crystal & space group & method & electronic permittivity \\
\hline
Cs3Sc3Zn2SnF18 & I-4 & ML-r2SCAN and r2SCAN+rVV10 & 2.5 \\